Surrogate-model predictions (not calculations):

InSc₄SbO in R3 by ML-HSE06 hybrid DFT => estimated band gap 0.00 eV
Ga₂ZnAl₂Mg₄Te₈Se₃ in Cc by ML-DD-RSH-CAM with spin-orbit coupling => estimated band gap 2.64 eV
manganese chromium silver fluoride Mn₂CrAg₂F₁₂ in Ibam by ML-HSE06 hybrid DFT => estimated band gap 0.23 eV
intermetallic Ti₂Mn in I4₁/amd by ML-HSE06 hybrid DFT => estimated band gap 0.00 eV
SnCd₆Mg₁₁Se₆Te₁₂ in P1 by ML-HSEsol => estimated band gap 1.75 eV
SrAlSiN3 in Cc by ML-HSE06 hybrid DFT => estimated band gap 4.61 eV
Li₂Se (lithium selenide) in I4₁md by ML-HSE06 hybrid DFT => estimated band gap 3.80 eV
Na₅Pd₂Sc₅S₁₂O₄₈ in P2/m by ML-HSE06 hybrid DFT => estimated band gap 3.55 eV
Ga₈Zn₁₅MgAg₈S₃₂ in I4̄ by ML-HSE06 hybrid DFT => estimated band gap 2.65 eV
Sn₂Ga₇In₁₄AlSb₈Te₄₈ in P2₁/m by ML-HSE06 hybrid DFT => estimated band gap 0.84 eV
C₄H₁₁N₂O₆As in P2₁ by ML-HSE06 hybrid DFT => estimated band gap 6.43 eV
MoOSe in P4/nmm by ML-HSE06 hybrid DFT => estimated band gap 0.82 eV
Co₂Dy₂Ge₂C in C2/m by ML-HSE06 hybrid DFT (remark: 4f levels left out) => estimated band gap 0.00 eV
intermetallic Ba₃IrAu in R3 by ML-HSE06 hybrid DFT => estimated band gap 0.00 eV
calcium titanium iridium oxide CaTiIrO₆ in P3̄1c by ML-HSEsol => estimated band gap 1.95 eV
MgSiN₂ (magnesium silicon nitride) in Pna2₁ by ML-DD-r2SCANH with spin-orbit coupling => estimated band gap 6.60 eV